Estimated by a model fitted to DFT

formula & symmetry & case & theory & remark & result \\
\hline
alpha-quartz SiO2 & P3221 & Be on Si's site next to Ga on O's site & estimated HSE06 hybrid DFT & - & pair binding energy for Be_Si^{-2} + Ga_O^{0} -> (Be_Si-Ga_O)^{-2} (positive means attraction) 0.9 eV \\
alpha-Al2O3 & R-3c & Mn interstitial defect adjacent to Zr at the Al position (Mn_i–Zr_Al) & ML-predicted HSE06 hybrid DFT & - & pair binding energy for Zr_Al^{+1} + Mn_i^{+4} -> (Zr_Al-Mn_i)^{+5} (positive means attraction) -1.53 eV \\
Si2N2O & Cmc21 & Zr at the Si position adjacent to C at the N position (ZrSi–CN) & ML-predicted HSE06 hybrid DFT & - & pair binding energy for neutral pair from neutral constituents (positive means attraction) -0.36 eV \\
A-type La2O3 & - & Zr at the La position adjacent to P at the La position (ZrLa–PLa) & ML-predicted HSE06 hybrid DFT & - & pair binding energy for neutral pair from neutral constituents (positive means attraction) 0.63 eV \\
baddeleyite-type HfO2 & - & Be interstitial defect adjacent to Mg at the Hf position (Be_i–Mg_Hf) & ML-HSE06 hybrid DFT & - & pair binding energy for neutral pair from neutral constituents (positive means attraction) 7.93 eV \\
argutite (GeO2) & - & Na interstitial defect adjacent to F at the O position (Na_i–F_O) & estimated HSE06 hybrid DFT & shallow levels aren't counted & (+2/0) thermodynamic transition level above the valence band edge 3.63 eV \\
zinc-blende GaP & F-43m & Ba on Ga's site next to Sn on Ga's site & ML-estimated HSE06 hybrid DFT & - & pair binding energy for Fermi level at the conduction band minimum (positive means attraction) 0.34 eV \\
bixbyite Y$_2$O$_3$ & - & complex formed by a P-for-O substitution and a Mn-for-Y substitution & ML-HSE06 hybrid DFT & - & pair binding energy for Mn_Y^{-1} + P_O^{+1} -> (Mn_Y-P_O)^{0} (positive means attraction) 1.9 eV \\
C-type Sc2O3 & - & Te at the O position adjacent to N at the O position (TeO–NO) & surrogate HSE06 hybrid DFT & shallow levels aren't counted & (+5/+3) thermodynamic transition level above the valence band edge 0.97 eV \\
beta-Ga2O3 & C2/m & vacancy of O next to interstitial Be & ML-HSE06 hybrid DFT & shallow levels aren't counted & (+2/0) thermodynamic transition level above the valence band edge 3.98 eV \\
InGaZnO4 & P2/m & Sc at the Zn position adjacent to Li at the Ga position (ScZn–LiGa), an ordered alloy & surrogate HSE06 hybrid DFT & - & pair binding energy for neutral pair from neutral constituents (positive means attraction) 2.76 eV \\
β-Si3N4 & P63/m & Nb at the Si position adjacent to C at the Si position (NbSi–CSi) & ML-estimated HSE06 hybrid DFT & - & pair binding energy for Fermi level at the valence band maximum (positive means attraction) 0.26 eV \\
CuAu-type In0.5Ga0.5As & - & Zn at the In position adjacent to Si at the Ga position (ZnIn–SiGa), an ordered alloy & surrogate HSE06 hybrid DFT & - & pair binding energy for Fermi level at the conduction band minimum (positive means attraction) 0.29 eV \\
diamond (C) & - & Na interstitial defect adjacent to substitutional Be (Na_i–Be_C) & ML-HSE06 hybrid DFT & - & pair binding energy for Fermi level at the conduction band minimum (positive means attraction) 3.11 eV \\
wurtzite GaN & - & Ti at the Ga position adjacent to Al at the Ga position (TiGa–AlGa) & ML-estimated HSE06 hybrid DFT & - & pair binding energy for Al_Ga^{0} + Ti_Ga^{+1} -> (Al_Ga-Ti_Ga)^{+1} (positive means attraction) 0.01 eV \\
ZrSiO4 & I41/amd & Sn migration by the interstitial mechanism, zircon-type, charge +2 & surrogate r2SCAN meta-GGA & - & migration barrier 0.62 eV \\
zinc-blende GaAs & F-43m & vacant As site adjacent to Ti at the Ga position (VAs–TiGa) & ML-estimated HSE06 hybrid DFT & - & pair binding energy for Fermi level at the conduction band minimum (positive means attraction) 0.8 eV \\
SrTiO3 & I4/mcm & interstitial Zr (Zr_i) diffusion, tetragonal, 2+ charge state & estimated HSE06 hybrid DFT & - & migration barrier 1.65 eV \\
MgO & Fm-3m & Zn at the Mg position adjacent to F at the O position (ZnMg–FO) & ML-estimated HSE06 hybrid DFT & - & pair binding energy for F_O^{+1} + Zn_Mg^{0} -> (F_O-Zn_Mg)^{+1} (positive means attraction) 0.2 eV \\
ordered Hf0.5Zr0.5O2 & Pc & vacant Zr site adjacent to Cd at the Zr position (VZr–CdZr), an ordered alloy & ML-HSE06 hybrid DFT & - & pair binding energy for Cd_Zr^{-2} + Va_Zr^{-1} -> (Cd_Zr-Va_Zr)^{-3} (positive means attraction) 0.22 eV \\
4H-SiC & P63mc & Te on Si's site next to interstitial H & ML-HSE06 hybrid DFT & - & pair binding energy for neutral pair from neutral constituents (positive means attraction) 2.07 eV \\
HfSiO4 & I41/amd & Fe interstitial defect adjacent to Zr at the Si position (Fe_i–Zr_Si) & surrogate HSE06 hybrid DFT & - & pair binding energy for Zr_Si^{0} + Fe_i^{0} -> (Zr_Si-Fe_i)^{0} (positive means attraction) 0.48 eV \\
BN & F-43m & O on N's site next to Sc on B's site & estimated HSE06 hybrid DFT & - & pair binding energy for O_N^{0} + Sc_B^{0} -> (O_N-Sc_B)^{0} (positive means attraction) 1.62 eV \\
bixbyite In2O3 & - & N interstitial defect adjacent to a K interstitial defect (N_i–K_i) & estimated HSE06 hybrid DFT & shallow levels aren't counted & (+2/+1) thermodynamic transition level above the valence band edge 1.64 eV \\
wurtzite AlN & P63mc & Ca on Al's site next to interstitial Cr & estimated HSE06 hybrid DFT & shallow levels aren't counted & (+1/0) thermodynamic transition level above the valence band edge 2.58 eV \\
diamond-cubic Ge & Fd-3m & Mn interstitial defect adjacent to substitutional Ga (Mn_i–Ga_Ge) & ML-estimated HSE06 hybrid DFT & - & pair binding energy for Fermi level at the valence band maximum (positive means attraction) 0.83 eV \\
zinc-blende Si0.5Ge0.5 & - & Na interstitial defect adjacent to a F interstitial defect (Na_i–F_i), an ordered alloy & ML-predicted HSE06 hybrid DFT & - & pair binding energy for Fermi level at the valence band maximum (positive means attraction) -0.04 eV \\
2H-WSe2 & P63/mmc & Nb on W's site next to Ti on W's site & ML-HSE06 hybrid DFT & shallow levels aren't counted & (-1/-2) thermodynamic transition level below the conduction band edge 0.81 eV \\
monoclinic ZrO2 & - & H interstitial defect adjacent to Sn at the Zr position (H_i–Sn_Zr) & estimated HSE06 hybrid DFT & - & pair binding energy for Sn_Zr^{0} + H_i^{-1} -> (Sn_Zr-H_i)^{-1} (positive means attraction) 0.52 eV \\
c-Si & - & N interstitial defect adjacent to substitutional Al (N_i–Al_Si) & estimated HSE06 hybrid DFT & - & pair binding energy for neutral pair from neutral constituents (positive means attraction) 1.64 eV \\
CaF2 & Fm-3m & diffusion of F-site Se via F vacancies, fluorite-type, 2- charge state & surrogate r2SCAN meta-GGA & - & migration barrier 3.51 eV \\
2H-WS2 & P63/mmc & Nb on W's site next to Sr on W's site & estimated HSE06 hybrid DFT & shallow levels aren't counted & (-2/-3) thermodynamic transition level above the valence band edge 1.37 eV \\